According to ML-HSE06 with spin–orbit coupling, the Zn0.5Cd0.5Se/Hg0.25Zn0.1875Mg0.5625Se heterojunction, coherently strained to (001)-oriented GaAs (remark: this method failed a lab check) has a conduction-band offset (Hg0.25Zn0.1875Mg0.5625Se minus Zn0.5Cd0.5Se) of 0.04 eV.
According to ML-DFT-r2SCAN, a-Al2O3 with an IrTi metal gate, interfacial oxygen 7 nm⁻² (remark: a learned potential made the glass; this method failed a lab check) has an effective metal work function of 4.69 eV.